Estimates for ideal, clean interfaces

ML-r2SCAN+rVV10 predicts that Zn(0001) on top of NaCl(110) (rock salt structure) (remark: this method failed a lab check: a work of adhesion's change between two substrates) has a work of separation of 0.4 J/m².
ML-r2SCAN+rVV10 predicts that a film of rhombohedral Ca2AsI(0001) on cubic NaF(100) has a work of separation of 0.13 J/m².
ML-r2SCAN+rVV10 predicts that Fm-3m MgS(100) on Pnma GeS(001) has a work of separation of 0.35 J/m².
ML-r2SCAN+rVV10 gives a film of sillenite Bi12GeO20(110) on α-Ge3N4(10-10) a work of separation of 1.65 J/m².
ML-r2SCAN+rVV10 predicts that a film of cubic LaB6(111) on fcc Al(111) has a work of separation of 1.29 J/m².
ML-r2SCAN+rVV10 predicts that a film of cubic LaRh2(111) on delafossite PtCoO2(0001) has a work of separation of 4.41 J/m².
ML-r2SCAN+rVV10 gives a film of tetragonal AlInAs2(100) [zincblende (110)] on orthorhombic P2O5(100) a work of separation of 0.27 J/m².
ML-r2SCAN+rVV10 predicts that I4/mcm CuAl2(110) on I4/mmm In(110) has a work of separation of 1.43 J/m².
ML-r2SCAN+rVV10 predicts that a film of cubic LiBr(100) on rock-salt MgO(100) has a work of separation of 0.34 J/m².
ML-r2SCAN+rVV10 predicts that a film of A15 Nb3Te(111) on trigonal Ho2O2Se(0001) (remark: this method failed a lab check: work of separation) has a work of separation of 2.05 J/m².
ML-r2SCAN+rVV10 predicts that I4/mmm SrGa4(112) on I-4 ZnIn2Te4(100) (remark: this method failed a lab check: work of separation) has a work of separation of 0.76 J/m².
ML-r2SCAN+rVV10 predicts that a film of tetragonal CoPt(100) on cubic ScS(100) has a work of separation of 3.01 J/m².
ML-r2SCAN+rVV10 gives a film of rhombohedral La2GeI2(0001) on trigonal AgScSe2(0001) a work of separation of 0.46 J/m².
ML-r2SCAN+rVV10 predicts that P42/mnm TaO2(110) on Cmcm CrB(010) has a work of separation of 3.03 J/m².
ML-r2SCAN+rVV10 gives a film of hexagonal WSe2(0001) on olivine-type BeAl2O4(100) a work of separation of 0.53 J/m².
ML-r2SCAN+rVV10 gives a film of cubic LaSn3(100) on orthorhombic La3TaO7(100) (remark: this method failed a lab check: work of separation) a work of separation of 1.08 J/m².
ML-r2SCAN+rVV10 predicts that a film of cubic ZrN(100) on hexagonal Sr(10-11) has a work of separation of 1.04 J/m².
ML-r2SCAN+rVV10 gives a film of chalcopyrite AgAlTe2(110) on rhombohedral Sb2Te2Se(0001) a work of separation of 0.21 J/m².
ML-r2SCAN+rVV10 gives a film of anti-ThCr2Si2-type Gd2BiO2(103) on rhombohedral NaScO2(10-14) (remark: this method failed a lab check: work of separation) a work of separation of 0.87 J/m².
ML-r2SCAN+rVV10 gives a film of α-V3S(100) on orthorhombic V2B3(010) a work of separation of 4.62 J/m².
ML-r2SCAN+rVV10 predicts that a film of cubic TiN(100) on cubic SrSe(100) (remark: this method failed a lab check: work of separation) has a work of separation of 0.54 J/m².
ML-r2SCAN+rVV10 predicts that Rh(111) on V2C(110) (ζ-Fe2N structure) (remark: this method has passed no lab check, and failed one on pairs that react) has a work of separation of 5.27 J/m².
ML-r2SCAN+rVV10 gives a film of cubic SrMnO3(100) on tetragonal TlAlF4(001) a work of separation of 0.75 J/m².
ML-r2SCAN+rVV10 predicts that a film of bcc Cs(110) on tetragonal SrHBr(001) (remark: this method failed a lab check: work of separation) has a work of separation of 0.25 J/m².
ML-r2SCAN+rVV10 gives a film of hexagonal Ta4AlC3(0001) on tetragonal CoPt(001) a work of separation of 5.73 J/m².
ML-r2SCAN+rVV10 gives a film of cubic NaCl(110) on cubic ZnSe(110) a work of separation of 0.68 J/m².
ML-r2SCAN+rVV10 predicts that a film of tetragonal Zr2Si(101) on B2 HoMg(100) has a work of separation of 2.52 J/m².
ML-r2SCAN+rVV10 predicts that I4/mcm Mo2B(211) on F-43m CdS(100) (remark: this method failed a lab check: work of separation) has a work of separation of 2.46 J/m².
ML-r2SCAN+rVV10 predicts that Cd(0001) on top of TiAl-ended Ti3AlN(111) (antiperovskite structure) (remark: this method has passed no lab check, and failed one on pairs that react) has a work of separation of 2.18 J/m².
ML-r2SCAN+rVV10 predicts that a film of rock-salt ThP(100) on tetragonal MnAl(001) has a work of separation of 2.45 J/m².
ML-r2SCAN+rVV10 predicts that a film of MAX-phase Ti2AlN(10-10) on α-V3S(110) has a work of separation of 1.88 J/m².
ML-r2SCAN+rVV10 gives Ru(0001) on top of Si-ended V3Si(111) (A15 structure) (remark: this method has passed no lab check, and failed one on pairs that react) a work of separation of 4.83 J/m².